ML-r2SCAN meta-GGA gives a neutral oxygen vacancy in monoclinic NaErP$_4$O$_{12}$ (P2$_1$/c, monoclinic) (O-rich growth conditions) a formation energy of 4.1 eV.

ML-r2SCAN meta-GGA gives a neutral gallium vacancy in monoclinic Mg$_6$AlGa$_2$Si$_3$ (C2, monoclinic) (Ga-rich growth conditions) a formation energy of 0.9 eV.

ML-r2SCAN meta-GGA predicts that a neutral copper vacancy in orthorhombic BaCuSe$_2$ (Cmcm, orthorhombic) (Cu-rich growth conditions) has a formation energy of 0.7 eV.

ML-r²SCANh gives a neutral nitrogen vacancy in rhombohedral Li$_3$Ca$_6$MnMo$_2$N$_{10}$ (R-3, rhombohedral) (N-rich growth conditions) a formation energy of 2.3 eV.

ML-r2SCAN meta-GGA gives a neutral Ni vacancy in Sr6Ni2Ag (Immm) (Ni-rich) a formation energy of 0.0 eV.

ML-r2SCAN meta-GGA gives a neutral Nb vacancy in TiNb2C3 (Immm) (Nb-rich) a formation energy of 5.0 eV.

ML-r2SCAN meta-GGA predicts that a neutral tungsten vacancy in rhombohedral Ac$_4$Sc$_2$WO$_{12}$ (R-3, rhombohedral) (W-rich growth conditions) has a formation energy of 15.9 eV.

ML-r²SCAN+rVV10 predicts that a neutral iodine vacancy in trigonal Fr$_3$Gd$_2$I$_9$ (P-3m1, trigonal) (I-rich growth conditions) has a formation energy of 2.9 eV.

ML-r2SCAN meta-GGA predicts that a neutral cobalt vacancy in rhombohedral Co$_2$Te$_3$ (R-3, rhombohedral) (Co-rich growth conditions) has a formation energy of 0.3 eV.

ML-r²SCAN+rVV10 gives a neutral Se vacancy in CdGa2Se4 (I-4) (Se-rich) a formation energy of 2.7 eV.

ML-r²SCAN+rVV10 gives a neutral S vacancy in Zn2Te2Se3S3 (P-3) (S-rich) a formation energy of 1.2 eV.

ML-r²SCAN+rVV10 predicts that a neutral indium vacancy in orthorhombic KInH$_2$ (Cmcm, orthorhombic) (In-rich growth conditions) has a formation energy of 1.5 eV.

ML-r²SCAN+U gives a neutral O vacancy in NaVFeSi2O7 (R-3m) (O-rich) a formation energy of 5.6 eV.

ML-r2SCAN meta-GGA gives a neutral aluminum vacancy in orthorhombic Mn$_6$Al$_{39}$Si$_9$Ge$_2$ (Imm2, orthorhombic) (Al-rich growth conditions) a formation energy of 0.2 eV.

ML-r2SCAN meta-GGA gives a neutral nitrogen vacancy in triclinic BaFeN$_3$ (P-1, triclinic) (N-rich growth conditions) a formation energy of 0.8 eV.

ML-r²SCAN+rVV10 predicts that a neutral indium vacancy in trigonal InGa$_2$P$_3$ (P3m1, trigonal) (In-rich growth conditions) has a formation energy of 4.1 eV.

ML-r2SCAN meta-GGA predicts that a neutral titanium vacancy in tetragonal TiTaN$_2$ (P4/mmm, tetragonal) (Ti-rich growth conditions) has a formation energy of 1.3 eV.

ML-r2SCAN meta-GGA predicts that a neutral selenium vacancy in orthorhombic YBiO$_2$Se (Cmcm, orthorhombic) (Se-rich growth conditions) has a formation energy of 3.2 eV.

ML-r²SCAN+rVV10 predicts that a neutral tellurium vacancy in monoclinic Cs$_2$NiSiTe$_4$ (C2/c, monoclinic) (Te-rich growth conditions) has a formation energy of 1.6 eV.

ML-r2SCAN meta-GGA predicts that a neutral oxygen vacancy in orthorhombic perovskite SmScO$_3$ (O-rich growth conditions) has a formation energy of 7.0 eV.

ML-r²SCAN+U predicts that a neutral oxygen vacancy in trigonal Ba$_3$NiTa$_2$O$_9$ (P-3m1, trigonal) (O-rich growth conditions) has a formation energy of 6.5 eV.

ML-r2SCAN meta-GGA gives a neutral indium vacancy in rhombohedral In$_2$AsSe (R-3m, rhombohedral) (In-rich growth conditions) a formation energy of 0.8 eV.

ML-r2SCAN meta-GGA gives a neutral hydrogen vacancy in triclinic C$_{18}$H$_{16}$S$_2$ (P-1, triclinic) (H-rich growth conditions) a formation energy of 1.8 eV.

ML-r²SCAN+rVV10 predicts that a neutral molybdenum vacancy in tetragonal Cu$_2$MoS$_4$ (I-42m, tetragonal) (Mo-rich growth conditions) has a formation energy of 4.8 eV.